According to ML-r²SCAN+rVV10, Cd(H2PO3)2·H2O (space group P-1) has an electron effective mass of 1.51 electron masses.
According to ML-r²SCAN, tetragonal Nb5CoOs2 (space group P-4m2) has a shear modulus of 103 GPa.
According to ML-r²SCAN+rVV10, orthorhombic ordered Mg0.5Cd0.5Se (space group Pmn2_1) has a hole mass of 0.98 m_e.
According to ML-r²SCAN, monoclinic ScNb7AsN11 (space group Cm) has a bulk modulus of 223 GPa.
According to ML-r²SCAN+rVV10, a dilute Au solute in Bi (space group R-3m) has a heat of solution from its element of 0.82 eV.
According to ML-r²SCAN, the (110) surface plane of monoclinic Tb3Si2S8At (space group C2/c) (from the bulk band edges) (remark: 4f levels left out) has an ionization energy of 6.58 eV.
According to ML-r²SCAN, a neutral N-site vacancy in rhombohedral Ho3Zr5N8 (space group R-3m) (μ_N at the N-rich limit) has a formation energy of 3.99 eV.
At the ML-r²SCAN with hybrid band edges level, the a-B0.6Mg0.4O0.95N0.24/GaN heterojunction (remark: a learned potential made the glass; this method failed a lab check) shows an electron barrier of 3.20 eV.
According to ML-r²SCAN and PBEsol+U, orthorhombic KVO2(HPO4) (space group Pbca) has a static dielectric constant of 8.4.
According to ML-r²SCAN+rVV10 with HSE06 band edges, SbI3 (0001) [R-3] with a Si3Ge (110) [P-4m2] [diamond structure (100)] overlayer has a valence offset (film less substrate) of 1.16 eV.
According to ML-r²SCAN, triclinic KCa3VWO12 (space group P1) has an electron effective mass of 13.3 electron masses.
At the ML-r²SCAN+rVV10 level, tetragonal GdBiO2Br2 (space group P4mm) shows a hole mass of 1.62 m_e.